the Sb(0001) [R-3m]/MgF2(100) [P42/mnm] interface was studied in ML-r2SCAN+rVV10 with HSE06 band edges (remark: this method failed a lab check), where its Schottky barrier height for holes equals 7.06 eV. the NiGe(001) [Pnma]/HfSe3(001) [P21/m] interface was studied in ML-r2SCAN+rVV10 with HSE06 band edges (remark: this method failed a lab check), where its Schottky barrier height for holes equals 0.62 eV. Within ML-r2SCAN+rVV10 with HSE06 band edges, the Sn(100) [I41/amd]/Cu3NbSe4(110) [P-43m] interface (remark: this method failed a lab check) is found to have a Schottky barrier height for holes of 1.12 eV. Within ML-r2SCAN+rVV10 with HSE06 band edges, the YIr2(100) [Fd-3m]/Y3NbO7(010) [C2221] interface (remark: this method failed a lab check) is found to have a Schottky barrier height for holes of 3.76 eV. Within ML-r2SCAN+rVV10 with HSE06 band edges, the Ru(0001) [P63/mmc]/AlAs(111)A [F-43m] interface, fit 2 (remark: this method failed a lab check) is found to have a Schottky barrier height for holes of 1.10 eV. the TaTe4(100) [P4/mcc]/Bi2MgO6(110) [P42/mnm] interface was studied in ML-r2SCAN+rVV10 with HSE06 band edges (remark: this method failed a lab check), where its Schottky barrier height for holes equals 1.85 eV. the Ta2Se3(10-1) [P21/m]/Si3N4(10-10) [P31c] interface was studied in ML-r2SCAN+rVV10 with HSE06 band edges (remark: this method failed a lab check), where its Schottky barrier height for holes equals 1.87 eV. the MgCu2(100) [Fd-3m]/ZnGa2Se4(100) [I-4] interface was studied in ML-r2SCAN+rVV10 with HSE06 band edges (remark: this method failed a lab check), where its Schottky barrier height for holes equals 1.40 eV. the W2C(010) [Pbcn]/Zn2V2O7(111) [C2/m] interface was studied in ML-r2SCAN+rVV10 with HSE06 band edges (remark: this method failed a lab check), where its Schottky barrier height for holes equals 3.01 eV. Fm-3m Pt(111) on P-3m1 Mg3Nb6O11(0001) was studied in ML-r2SCAN+rVV10 with HSE06 band edges (remark: this method failed a lab check), where its Schottky barrier height for holes equals 0.43 eV. the ZrSi(001) [Cmcm]/AlN(11-20) [P63mc] interface, fit 2 was studied in ML-r2SCAN+rVV10 with HSE06 band edges (remark: this method failed a lab check), where its Schottky barrier height for holes equals 3.20 eV. Within ML-r2SCAN+rVV10 with HSE06 band edges, Cmcm LaRh(010) on F-43m BAs(100) (remark: this method failed a lab check) is found to have a Schottky barrier height for holes of 0.24 eV. Within ML-r2SCAN+rVV10 with HSE06 band edges, the FeB(001) [Pnma]/RbPO3(11-20) [R-3c] interface (remark: this method failed a lab check) is found to have a Schottky barrier height for holes of 4.52 eV. Within ML-r2SCAN+rVV10 with HSE06 band edges, the C(0001) [P63/mmc]/AlGaN2(010) [Pmc21] [wurtzite (10-10)] interface, fit 2 (remark: this method failed a lab check) is found to have a Schottky barrier height for holes of 2.06 eV. Within ML-r2SCAN+rVV10 with HSE06 band edges, the NiAl(110) [Pm-3m]/MgCl2(0001) [P-3m1] interface (remark: this method failed a lab check) is found to have a Schottky barrier height for holes of 4.31 eV. Within ML-r2SCAN+rVV10 with HSE06 band edges, the Al(111) [Fm-3m]/Mg2SiO4(010) [Pnma] interface (remark: this method failed a lab check) is found to have a Schottky barrier height for holes of 4.82 eV. Within ML-r2SCAN+rVV10 with HSE06 band edges, the TaN(11-20) [P-6m2]/GdVO4(100) [I41/amd] interface (remark: this method failed a lab check; 4f levels left out) is found to have a Schottky barrier height for holes of 3.99 eV. the LaRh2(110) [Fd-3m]/SrBi2Ta2O9(100) [Cmc21] interface was studied in ML-r2SCAN+rVV10 with HSE06 band edges (remark: this method failed a lab check), where its Schottky barrier height for holes equals 3.11 eV. Within ML-r2SCAN+rVV10 with HSE06 band edges, the Sr2Nb5O9(001) [P4/mmm]/Sb2Te3(0001) [R-3m] interface (remark: this method failed a lab check) is found to have a Schottky barrier height for holes of 0.63 eV. Within ML-r2SCAN+rVV10 with HSE06 band edges, Pm-3m HoRh(110) on Fd-3m Gd2Ti2O7(110) (remark: this method failed a lab check; 4f levels left out) is found to have a Schottky barrier height for holes of 3.94 eV. the Y2C3(110) [I-43d]/CaS(100) [Fm-3m] interface was studied in ML-r2SCAN+rVV10 with HSE06 band edges (remark: this method failed a lab check), where its Schottky barrier height for holes equals 2.78 eV. Within ML-r2SCAN+rVV10 with HSE06 band edges, Pbcn Mo2C(101) on Fm-3m K2PtCl6(111) (remark: this method failed a lab check) is found to have a Schottky barrier height for holes of 2.47 eV. Pm-3m ZrIr3(100) on Pnma GeS(001), fit 3 was studied in ML-r2SCAN+rVV10 with HSE06 band edges (remark: this method failed a lab check), where its Schottky barrier height for holes equals 0.82 eV. the TmMg(110) [Pm-3m]/BaTi2O5(10-1) [C2] interface was studied in ML-r2SCAN+rVV10 with HSE06 band edges (remark: this method failed a lab check; 4f levels left out), where its Schottky barrier height for holes equals 3.43 eV. the LaPd3(100) [Pm-3m]/Bi4Te3(01-15) [R-3m] interface was studied in ML-r2SCAN+rVV10 with HSE06 band edges (remark: this method failed a lab check), where its Schottky barrier height for holes equals -0.07 eV. the ScAl3(111) [Pm-3m]/CdTe(100) [F-43m] interface was studied in ML-r2SCAN+rVV10 with HSE06 band edges (remark: this method failed a lab check), where its Schottky barrier height for holes equals 0.85 eV. the PtSi(101) [Pnma]/BAs(111)B [F-43m] interface was studied in ML-r2SCAN+rVV10 with HSE06 band edges (remark: this method failed a lab check), where its Schottky barrier height for holes equals 0.28 eV. Within ML-r2SCAN+rVV10 with HSE06 band edges, the Au(111) [Fm-3m]/TlInS2(0001) [P63/mmc] interface (remark: this method failed a lab check) is found to have a Schottky barrier height for holes of 0.38 eV. Within ML-r2SCAN+rVV10 with HSE06 band edges, the Hf5Te4(100) [I4/m]/InF3(01-12) [R-3c] interface, fit 2 (remark: this method failed a lab check) is found to have a Schottky barrier height for holes of 6.34 eV. the Ag(110) [Fm-3m]/InSe(0001) [R3m] interface, fit 2 was studied in ML-r2SCAN+rVV10 with HSE06 band edges (remark: this method failed a lab check), where its Schottky barrier height for holes equals 1.39 eV. Within ML-r2SCAN+rVV10 with HSE06 band edges, the YB12(100) [Fm-3m]/Ge(100) [Fd-3m] interface, fit 3 (remark: this method failed a lab check) is found to have a Schottky barrier height for holes of -0.06 eV. Within ML-r2SCAN+rVV10 with HSE06 band edges, the WN(0001) [P-6m2]/ZrO2(110) [Pca21] interface, fit 3 (remark: this method failed a lab check) is found to have a Schottky barrier height for holes of 4.12 eV.